ML estimates for real and hypothetical materials (not calculations):

Q: What does ML-DFT-PBEsol give for the scandium hafnium phosphide Sc3HfP3 (Cm)?
A: The E_f is -1.37 eV atom⁻¹.

Task: estimate the ML-r2SCAN with HSE06's shift result for amorphous Si80Nb20 oxide (remark: a learned potential made the glass; this method failed a lab check).
Answer: estimated Tauc-plot optical bandgap 5.01 eV

Task: estimate the ML-DFT-r2SCAN result for Hg in the Al matrix (T = 550 K).
Answer: Gibbs free energy of grain boundary segregation -0.44 eV

Q: What does ML-DFT-r2SCAN give for the (311) facet of Ta-Al compound TaAl4 (P-43n)?
A: The E_surf is 1.51 J m⁻².

Q: What does ML-r2SCAN+rVV10 give for Al2RhSe5 (C2/m)?
A: The average linear thermal expansivity at T = 300 K is 10.3 ×10⁻⁶ K⁻¹.

Task: estimate the ML-r2SCAN+rVV10 result for monolayer ZrS2 on PtTe.
Answer: work of adhesion W_adh for rigid separation 0.29 J m⁻²

Q: What does an ML model of the study of adsorption in HSE06 (starting from r2SCAN's structures) give for the (101) facet of erbium chromium oxide ErCrO3 (Pnma)?
A: The fluorine adsorption energy calculated with the HSE06 hybrid functional is -1.27 eV.

Task: estimate the ML-r2SCAN+rVV10 with HSE06 band edges result for the Os_i defect in osmium selenide OsSe2 (P63/mmc) (remark: further charges may be stable).
Answer: ε(+1/0) − Ev 0.76 eV

Q: What does ML-DFT-HSE06 give for Na2V5O24P4 (Cm)?
A: The estimated electronic band gap is 1.40 eV.

Task: estimate the ML-r2SCAN+D3 result for Te65Ge22Si13 glass (remark: a learned potential made the glass).
Answer: energy of formation (E_form) 0.05 eV atom⁻¹

Q: What does ML-DFT-r2SCAN give for the (11-24) facet of Nb-Pb compound Nb2Pb (P63/mmc)?
A: The E_surf is 1.47 J m⁻².

Task: estimate the ML-r2SCAN+U result for the strontium nickel molybdenum oxide Sr6NiMo3O14 (R3).
Answer: me* 5.0 mₑ